Hf2TiCo6Sn2Ge (P-3m1), Co_Ge + Ge_Co antisite pair, charge: 0 / ML-DFT-r2SCAN / close anti-site pair energy: 1.47 eV
amorphous La51Al31Hf18 oxynitride with 32% N / ML-r2SCAN with HSE06's shift (remark: a learned potential made the glass; this method failed a lab check) / estimated optical band gap (Tauc): 3.59 eV
HfNiCuSn2 (P4/nmm) / ML-DFT-r2SCAN / ħω_p: 3.80 eV
Zr4SiC3 (P63/mmc), neutral missing C atom, C-rich / ML-DFT-r2SCAN / formation enthalpy: 2.00 eV
YCu5 in contact with InAlAs2 (001) / ML-DFT-r2SCAN / specific interface energy γ_i: 0.11 J m⁻²
LiCdAs (F-43m), (110) surface / ML-DFT-r2SCAN / ionisation energy: 4.32 eV
interface between In (101) and Ti-terminated Ti2GaC (0001) / ML-r2SCAN+rVV10 (remark: this method failed a lab check) / reversible work per unit area to separate the interface into two free surfaces: 3.16 J m⁻²
BaSi3 on top of a-HfSiO4 / ML-DFT-r2SCAN (remark: a learned potential made the glass; this method failed a lab check) / effective metal work function: 3.64 eV
interface of YGa0.75Sc0.25O3 with LaAl0.75Ga0.25O3, pseudomorphic on YGa0.75Lu0.25O3(001) / an ML model of a dielectric-dependent hybrid+SOC (remark: this method failed a lab check) / valence band lineup (YGa0.75Sc0.25O3 measured from LaAl0.75Ga0.25O3): -0.17 eV
Th6RuN4 (Cmcm) / ML-DFT-r2SCAN / estimated energy gap: 0.00 eV
Sr2GdWO6 (C2/m) / ML-r2SCAN+U / m_h*: 5.3 m₀
Ca(001) on Sr-ended SrZrO3(010) (orthorhombic perovskite structure) / ML-r2SCAN+rVV10 (remark: this method failed a lab check) / reversible work per unit area to separate the interface into two free surfaces: 0.97 J m⁻²
WO3 (Pbcn), H interstitial / ML-DD-RSH-CAM (remark: further charges may be stable) / (+/0) CTL above the VBM: 3.57 eV
AgAlS2 (I-42d), missing Al atom / ML-r2SCAN with HSE06 band edges (remark: further charges may be stable) / (+/0) CTL above the VBM: 0.88 eV
MgGa2 (Fm-3m) / ML-PBEsol+SOC / intrinsic resistivity at 300 K: 14.0 uOhm cm
Zr in contact with BeTe (001) / ML-DFT-r2SCAN / specific interface energy γ_i: -0.24 J m⁻²